Task: estimate the ML-r²SCAN, quasi-harmonic to first order result for MnPt$_{4}$Ga in F$\bar{4}$3m.
Answer: direction-averaged linear expansion coefficient α$_{L}$(300 K) computed with the r2SCAN functional 11.9 ppm/K

Task: estimate the ML-r²SCAN, quasi-harmonic to first order result for ZrC (zirconium carbide) in Fm$\bar{3}$m.
Answer: direction-averaged linear expansion coefficient α$_{L}$(300 K) computed with the r2SCAN functional 5.7 ppm/K

Q: What does ML-r²SCAN, quasi-harmonic to first order give for CaZnSn$_{2}$O$_{6}$ in P1?
A: The direction-averaged linear expansion coefficient α$_{L}$(300 K) computed with the r2SCAN functional is 7.9 ppm/K.

Task: estimate the ML-r²SCAN, quasi-harmonic to first order result for AlAsO$_{4}$ (aluminum arsenate) in I4$_{1}$md.
Answer: direction-averaged linear expansion coefficient α$_{L}$(300 K) computed with the r2SCAN functional 5.9 ppm/K

Q: What does ML-r²SCAN, quasi-harmonic to first order give for TmLu$_{3}$Br$_{5}$Cl$_{6}$F in P2$_{1}$/c?
A: The direction-averaged linear expansion coefficient α$_{L}$(300 K) computed with the r2SCAN functional is 20.6 ppm/K.

Q: What does ML-r²SCAN, quasi-harmonic to first order give for Ca$_{3}$WO$_{6}$ (tricalcium tungstate) in Ia$\bar{3}$?
A: The direction-averaged linear expansion coefficient α$_{L}$(300 K) computed with the r2SCAN functional is 8.5 ppm/K.

Task: estimate the ML-r²SCAN, quasi-harmonic to first order result for LaThNi$_{4}$W$_{4}$ in Cmmm.
Answer: direction-averaged linear expansion coefficient α$_{L}$(300 K) computed with the r2SCAN functional 7.5 ppm/K

Q: What does ML-r²SCAN give for Sc$_{3}$Zr$_{2}$Al in Cmmm?
A: The direction-averaged coefficient of linear thermal expansion (CLTE) at 300 K is 9.5 ppm/K.

Task: estimate the ML-r²SCAN, quasi-harmonic to first order result for LiCu3TiTe4 in P-43m.
Answer: direction-averaged linear expansion coefficient α$_{L}$(300 K) computed with the r2SCAN functional 14.6 ppm/K

Q: What does ML-r²SCAN give for Ca$_{4}$Al$_{2}$N in Cmmm?
A: The direction-averaged coefficient of linear thermal expansion (CLTE) at 300 K is 14.5 ppm/K.

Task: estimate the ML-r²SCAN, quasi-harmonic to first order result for Nb$_{2}$Sn in P$\bar{3}$1m.
Answer: direction-averaged linear expansion coefficient α$_{L}$(300 K) computed with the r2SCAN functional 7.4 ppm/K

Task: estimate the ML-r²SCAN, quasi-harmonic to first order result for Th3Cd2C in Cmmm.
Answer: direction-averaged linear expansion coefficient α$_{L}$(300 K) computed with the r2SCAN functional 10.0 ppm/K

Task: estimate the ML-r²SCAN, quasi-harmonic to first order result for Tl5Mo2O12 in C2/m.
Answer: direction-averaged linear expansion coefficient α$_{L}$(300 K) computed with the r2SCAN functional 10.1 ppm/K

Q: What does ML-r²SCAN, quasi-harmonic to first order give for ordered Al$_{1.5}$Ga$_{0.5}$SiAs$_{2}$ in C2?
A: The direction-averaged linear expansion coefficient α$_{L}$(300 K) computed with the r2SCAN functional is 4.7 ppm/K.

Q: What does ML-r²SCAN give for alpha-zinc orthovanadate?
A: The direction-averaged coefficient of linear thermal expansion (CLTE) at 300 K is 9.9 ppm/K.

Task: estimate the ML-r²SCAN, quasi-harmonic to first order result for Ta3Cu2C2 in R-3m.
Answer: direction-averaged linear expansion coefficient α$_{L}$(300 K) computed with the r2SCAN functional 7.4 ppm/K

Task: estimate the ML-r²SCAN, quasi-harmonic to first order result for RbNa$_{2}$Y$_{3}$Hg$_{6}$ in P4/nmm.
Answer: direction-averaged linear expansion coefficient α$_{L}$(300 K) computed with the r2SCAN functional 24.7 ppm/K

Task: estimate the ML-r²SCAN result for Zr$_{2}$Ru in I4/mcm.
Answer: direction-averaged coefficient of linear thermal expansion (CLTE) at 300 K 8.1 ppm/K

Task: estimate the ML-r²SCAN, quasi-harmonic to first order result for Cr5As2Ir3O17 in Aea2.
Answer: direction-averaged linear expansion coefficient α$_{L}$(300 K) computed with the r2SCAN functional 4.7 ppm/K

Task: estimate the ML-r²SCAN result for Ti$_{9}$V$_{7}$S$_{13}$ in P$\bar{4}$2$_{1}$c.
Answer: direction-averaged coefficient of linear thermal expansion (CLTE) at 300 K 9.6 ppm/K

Q: What does ML-r²SCAN, quasi-harmonic to first order give for Sr$_{3}$Al$_{4}$O$_{9}$ in P2/m?
A: The direction-averaged linear expansion coefficient α$_{L}$(300 K) computed with the r2SCAN functional is 6.5 ppm/K.

Task: estimate the ML-r²SCAN, quasi-harmonic to first order result for LaSn$_{4}$ in Imma.
Answer: direction-averaged linear expansion coefficient α$_{L}$(300 K) computed with the r2SCAN functional 17.7 ppm/K

Task: estimate the ML-r²SCAN, quasi-harmonic to first order result for Ba$_{3}$SnP$_{4}$Cl$_{8}$O$_{4}$ in Pmn2$_{1}$.
Answer: direction-averaged linear expansion coefficient α$_{L}$(300 K) computed with the r2SCAN functional 23.2 ppm/K

Task: estimate the ML-r²SCAN+rVV10 result for ordered In$_{0.125}$Al$_{0.875}$Sb in F$\bar{4}$3m.
Answer: direction-averaged coefficient of linear thermal expansion (CLTE) at 300 K 4.8 ppm/K